Estimates, from a fitted model

# ML-estimated thermal conductivity [W/(m K)]; ML-estimated shear modulus [GPa]; ML-estimated atomic volume Ω [Å³]
Ag₇GeIS₅ 0.227 13 22
InCu4S8 1.78 24 18.6
BaBiIS₃Sr 0.56 19 31
CuHo₂Si₆ (Cmmm, orthorhombic) 21.8 71 17.3
Cs2BiBr3Cl2 0.246 6.5 37
Ce₃Cs₄K₃Te₈ 0.58 8 44
Co₃Sb₄Zr₃ 6.1 77 18.5
PRhZn 10.9 56 14.2
Ho₁.₂Al₀.₈Si₂Se₇ 0.94 19 25
SbF5 2.57 14 15.1
LiBi₀.₄Gd₀.₆F₄ 1.52 30 12.5
HfI2.52Cl1.48 0.80 7.4 36
B₇FeO₁₂ 8.4 62 9.6
HgTe₀.₈₇S₀.₁₃ 0.63 14 32
Si₀.₉Sn₀.₁ 21.8 55 21
B₆Co₂₁Te₂ 5.9 77 10.4
Li₀.₃₅Ag₀.₆₅InSe₂ 0.86 15 26
Bi₅HMgO₄ 4.56 23 19.3
I2O7 5.6 24 14.4
Bi₂Fe₃I₄O₄ 1.54 16 24
Ge₂O₇Pr₂ 2.16 53 13.5
Dy₂GeO₄.₉N₀.₁ 2.68 56 13.7
Cs₂Se₃Si 0.64 6.2 37
BeFe₁.₉₇₇Bi₀.₀₂₃O₄ 8.6 78 9.7
InMgRh₂ 143 71 15.5
Gd₀.₆₃Ho₀.₁Dy₀.₀₂Sc₀.₂₅P₀.₃Sb₀.₇O₄ 3.69 57 12.9
As₄CeKO₁₈W₂ 2.15 29 14.6
LaNdO₃ (Pnma, orthorhombic) 2.14 60 16.0
LuRbTe₂ (R3̄m, rhombohedral) 1.71 19 36
B₄Cu₃O₁₁Sr₂ 3.74 31 12.0
Cd2Si (Fm-3m) 10.5 33 22
Ta₀.₀₁Lu₀.₉₉ 13.2 28 30